| Crystal | Space group | Case | Method | Remark | Result |
|---|---|---|---|---|---|
| In0.75Al0.0625Ga0.1875P–In0.125Ga0.875As0.75P0.25 heterointerface, strained to InAs (001) | - | - | ML-HSE06+SOC | this method failed a lab check | hole barrier from the first layer into the second -0.43 eV |
| La2MgAlB2 | P4/mmm | - | ML-r2SCAN | - | predicted band gap 0.00 eV |
| Li3AuH4 | Pmn2_1 | - | ML-r2SCAN | - | mean electron mass 0.44 electron masses |
| MgS1−xTex (x = 0.125)–silicon heterointerface, strained to Si0.75Ge0.25 (110) | - | - | ML-HSE06+SOC | this method failed a lab check | electron barrier from the first layer into the second -0.48 eV |
| Ba2TaN3 | Cmce | O on N's site, in the growth that favours it most | ML-r²SCAN with HSE06 band edges | further charges may be stable | formation energy with Fermi level in mid gap -0.35 eV |
| Ba0.5Sr0.5Zr0.25Hf0.75O3–potassium tantalate heterointerface, strained to PbZrO3 (001) | - | - | an ML model of a dielectric-dependent hybrid+SOC | this method failed a lab check | electron barrier from the first layer into the second -1.93 eV |
| Nd5Ge2N7 | P-1 | - | ML-r2SCAN | without LO-TO splitting | top optical phonon 727 cm⁻¹ |
| a-Si0.6B0.33Mg0.07OxNy (N/(N+O) = 0.11) | - | - | ML-r2SCAN | a learned potential made the glass | static dielectric constant 4.33 |
| a-Ti0.7Sr0.3O1.7/SiGe stack | - | - | ML-r²SCAN with hybrid band edges | a learned potential made the glass; this method failed a lab check | electron barrier 1.07 eV |
| Pt4SiSb | Pnma | (010) surface | ML-r2SCAN | - | adsorption energy of S by r2SCAN -0.87 eV |
| Sc2MoFe3 | P63/mmc | - | ML-r2SCAN | - | resistivity at 300 K 61 μΩ cm |
| Cd5Ge5As4P6 | P1 | Li_Cd | ML-DD-RSH-CAM | further charges may be stable | transition level above valence band (0/-1) 0.00 eV |
| Y7NiS5 | Ama2 | - | ML-PBEsol | - | shear modulus 47.7 GPa |
| germanium–Si1−xGex (x = 0.96875) heterointerface, strained to Si0.78125Ge0.21875 (001) | - | - | ML-HSE06+SOC | this method failed a lab check | electron barrier from the first layer into the second -0.02 eV |
| PbBi4S7 | C2/m | interstitial S | ML-HSE06 | further charges may be stable | transition level above valence band (+1/0) 0.59 eV |
| PtO2Cl2 | R-3m | Vac_O | ML-HSE06 | further charges may be stable | transition level above valence band (0/-1) 1.63 eV |
| Ca4Bi2O | I4/mmm | Mo_Bi, optimal growth conditions for forming the defect | ML-r²SCAN+rVV10 with HSE06 band edges | further charges may be stable | formation energy with Fermi level in mid gap 2.41 eV |
| LiAu7Se7Cl8 | P2_1/c | - | ML-r2SCAN | - | mean electron mass 1.03 electron masses |
| ZnTl2Se2S2 | C2 | for T = 300 K | ML-r²SCAN+rVV10 | - | isotopically pure lattice thermal conductivity 2.08 W/(m K) |
| potassium/germanium (110) | - | - | ML-r²SCAN with HSE06 band edges | this method failed a lab check | electron barrier 0.70 eV |
| a-Si74Ti26 | - | - | ML-r2SCAN | a learned potential made the glass | formation energy -0.06 eV/atom |
| SrIrCuGa | R3m | - | ML-r2SCAN | - | shear modulus 29.8 GPa |
| fcc Pd | - | dilute limit of Fe doping | ML-r2SCAN | - | heat of solution from its element -0.81 eV |
| Li2MnAs2PSe3S3 | Pmma | (210) surface | ML-r2SCAN | - | ionization potential 5.19 eV |